Estimated by a model fitted to DFT

- Ta₃N₅(001) (Cmcm)/ZnSnF₆(011̄2) (R3̄): ML-r²SCAN+rVV10 work of separation W_sep 0.98 J/m^2
- Ru(101̄0) (P6₃/mmc)/AlB₂(0001) (P6/mmm): ML-r²SCAN+rVV10 work of separation W_sep 4.96 J/m^2
- Pnnm Pd2B(101) on Fm-3m Ba2MgWO6(111): ML-r²SCAN+rVV10 (remark: this method failed a lab check: work of separation) work of separation W_sep 1.27 J/m^2
- R-3m RbSmS2(11-20) on P-3m1 AgScSe2(10-10): ML-r²SCAN+rVV10 work of separation W_sep 0.72 J/m^2
- TiSi₂(021) (Cmcm)/SrCN₂(112̄0) (R3̄m): ML-r²SCAN+rVV10 (remark: this method failed a lab check: work of separation) work of separation W_sep 0.94 J/m^2
- NbGa₃(001) (I4/mmm)/K₃AuO(100) (Pm3̄m): ML-r²SCAN+rVV10 (remark: this method failed a lab check: work of separation) work of separation W_sep 0.79 J/m^2
- P-3m1 Ti2O(0001) on P2/c ScTaO4(010): ML-r²SCAN+rVV10 (remark: this method failed a lab check: work of separation) work of separation W_sep 2.48 J/m^2
- WSi₂(101) (I4/mmm)/In₄Sn₃O₁₂(001) (P1̄): ML-r²SCAN+rVV10 (remark: this method failed a lab check: work of separation) work of separation W_sep 2.76 J/m^2
- Ta₂AlC(0001) (P6₃/mmc)/NdOBr(001) (P4/nmm): ML-r²SCAN+rVV10 (remark: this method failed a lab check: work of separation) work of separation W_sep 0.59 J/m^2
- ZrAl₃(001) (I4/mmm)/TiAlN₂(001) (P4/mmm) [rock salt (100)]: ML-r²SCAN+rVV10 work of separation W_sep 3.15 J/m^2
- AuZn(110) (Pm3̄m)/Cu(100) (Fm3̄m): ML-r²SCAN+rVV10 work of separation W_sep 3.04 J/m^2
- Co₂Al₉(001) (P2₁/c)/Na₃As(0001) (P6₃/mmc): ML-r²SCAN+rVV10 (remark: this method failed a lab check: work of separation) work of separation W_sep 1 J/m^2
- LuS(100) (Fm3̄m)/GeS(100) (Pnma): ML-r²SCAN+rVV10 (remark: this method failed a lab check: work of separation) work of separation W_sep 0.86 J/m^2
- TiSi₂(010) (Cmcm)/Nb(110) (Im3̄m): ML-r²SCAN+rVV10 work of separation W_sep 4.55 J/m^2
- VP(101̄0) (P6₃/mmc)/PtCoO₂(112̄0) (R3̄m): ML-r²SCAN+rVV10 work of separation W_sep 2.7 J/m^2
- Ca(100) (Fm3̄m)/LiF(100) (Fm3̄m): ML-r²SCAN+rVV10 (remark: this method failed a lab check: work of separation) work of separation W_sep 0.39 J/m^2